| crystal | space group | system | theory | remark | result |
|---|---|---|---|---|---|
| monoclinic Sm$_{19}$H$_{14}$I$_{2}$O$_{3}$ | P2$_{1}$ | - | ML-r²SCAN+rVV10 | - | enthalpy of formation -1.03 eV/atom |
| rhombohedral CaCu$_{4}$Te$_{2}$ | R$\bar{3}$m | - | ML-HSE06 | - | predicted bandgap energy 0.00 eV |
| a-In$_{0.7}$Si$_{0.3}$O$_{0.37}$N$_{0.86}$/4H-SiC | - | - | ML-r²SCAN with hybrid band edges | a learned potential made the glass; this method failed a lab check | ΔE$_{c}$ (barrier for electrons) -1.51 eV |
| monoclinic ZrSnW$_{2}$N$_{6}$ | P2$_{1}$/c | calculated at 300 K | ML-r2SCAN | - | phonon thermal conductivity of the isotopically pure crystal 4.4 W/(m K) |
| Ba5Sr2Gd2Fe2B4 | P21/m | - | ML-r2SCAN | - | Drude plasma frequency 1.43 eV |
| tetragonal AgAlSiSe$_{4}$ | I$\bar{4}$ | temperature: 300 | ML-r2SCAN | - | Tr(κ$_{L}$)/3 of the isotopically pure material at 300 K (BTE, r2SCAN functional) 2.09 W/(m K) |
| non-crystalline titanium germanium zirconium oxide (Ge/(Ti+Ge+Zr) = 0.34, Zr/(Ti+Ge+Zr) = 0.13) | - | - | ML-r²SCAN+rVV10 | a learned potential made the glass | elastic modulus (E) 97 GPa |
| orthorhombic dipraseodymium trioxide | Pccn | (100) facet, from the bulk band edges | ML-r2SCAN | 4f levels left out | VBM depth below vacuum 5.67 eV |
| Td-MoTe$_{2}$/1L-α-In$_{2}$Se$_{3}$ (octahedral In down) contact | - | - | ML-r²SCAN+rVV10 | - | ideal work of separation (unrelaxed) 0.27 J/m^2 |
| monoclinic monocalcium gallate | P2$_{1}$/m | point defect Gd$_{Ca}$ | ML-r²SCAN with HSE06 band edges | further charges may be stable; 4f levels left out | (0/-) level relative to the valence band maximum 5.05 eV |
| hexagonal scandium orthoaluminate | P6$_{3}$cm | neutral point defect V$_{O}$, O-rich | ML-r2SCAN | - | formation enthalpy 6.72 eV |
| tetragonal magnesium thioindate | I$\bar{4}$ | - | ML-HSE06 | - | ε$_{∞}$ 4.78 |
| Nb$_{2}$CS$_{2}$/1L-SnSe contact | - | - | ML-r²SCAN+rVV10 with HSE06 band edges | this method failed a lab check | n-type SBH 1.57 eV |
| Na$_{0.5}$Ag$_{0.5}$NbO$_{3}$/CaSnO$_{3}$, pseudomorphic on LaAl$_{0.75}$Y$_{0.25}$O$_{3}$(001) | - | - | an ML model of a dielectric-dependent hybrid+SOC | this method failed a lab check | barrier height for holes going from Na$_{0.5}$Ag$_{0.5}$NbO$_{3}$ to CaSnO$_{3}$ 1.65 eV |
| Y2TaMoO8 | P1 | - | ML-r²SCAN, with HSE06's ε∞ | - | ε$_{s}$ 22.4 |
| orthorhombic AgScS$_{2}$ | Pnma | point defect Ag$_{i}$ | ML-r²SCAN+rVV10 with HSE06 band edges | further charges may be stable | (+/0) level relative to the valence band maximum 2.27 eV |
| tetragonal Ba$_{3}$GeO$_{5}$ | I4/mcm | (112) facet, from the bulk band edges | ML-HSE06 | - | VBM depth below vacuum 3.04 eV |
| IrRu on top of a-HfSiO$_{4}$, interfacial oxygen 2 nm⁻² | - | - | ML-r2SCAN | a learned potential made the glass | work of separation W$_{sep}$ without relaxation 1.07 J/m^2 |
| Pb(111)/1L-SnS contact | - | - | ML-r²SCAN+rVV10 | - | ideal work of separation (unrelaxed) 0.47 J/m^2 |
| rhombohedral Ta$_{2}$V$_{3}$B$_{15}$ | R$\bar{3}$m | - | ML-PBEsol | - | enthalpy of formation -0.56 eV/atom |
| orthorhombic Sr$_{3}$Ga$_{2}$N$_{4}$ | Pnna | neutral point defect V$_{N}$, N-rich | ML-r2SCAN | - | formation enthalpy 2.50 eV |
| tetragonal MgAl$_{6}$SiAs$_{8}$ | P$\bar{4}$2m | point defect V$_{Al}$ | ML-HSE06 | further charges may be stable | (0/-) level relative to the valence band maximum 0.75 eV |
| monoclinic CsC$_{4}$O$_{3}$N$_{2}$H$_{4}$Br | P2$_{1}$/c | - | ML-r2SCAN | without LO-TO splitting | top zone-centre optical mode 3372 1/cm |
| monolayer MoSSe (Se side down) on VSe2 | - | - | ML-r²SCAN+rVV10 | - | ideal work of separation (unrelaxed) 0.32 J/m^2 |
| monolayer SnS2 on MoSi2(110) | - | - | ML-r²SCAN+rVV10 | - | ideal work of separation (unrelaxed) 2.64 J/m^2 |
| triclinic CoC$_{2}$O$_{4}$·4H$_{2}$O | P$\bar{1}$ | calculated at 300 K | ML-r²SCAN+U | - | phonon thermal conductivity of the isotopically pure crystal 2.11 W/(m K) |
| tetragonal Mg$_{6}$CoAu | I4/mmm | - | ML-r2SCAN | - | bulk modulus B$_{0}$ 54 GPa |
| rhombohedral SrCa$_{2}$YAu$_{3}$O$_{9}$ | R$\bar{3}$ | - | ML-r2SCAN | without LO-TO splitting | top zone-centre optical mode 656 1/cm |
| orthorhombic Mn$_{2}$Zn$_{2}$Co$_{4}$As$_{5}$ | Pmmm | - | ML-r2SCAN | - | bulk modulus B$_{0}$ 107 GPa |
| cubic TiW$_{3}$ | Fm$\bar{3}$m | - | ML-r2SCAN | - | electrical resistivity at 300 K 7.2 μΩ·cm |
| orthorhombic La$_{2}$CuGe | Amm2 | - | ML-r2SCAN | - | enthalpy of formation -0.58 eV/atom |
| orthorhombic Li$_{3}$Al$_{3}$Ge$_{2}$IrC$_{4}$ | Pmc2$_{1}$ | - | ML-PBEsol | - | predicted bandgap energy 0.00 eV |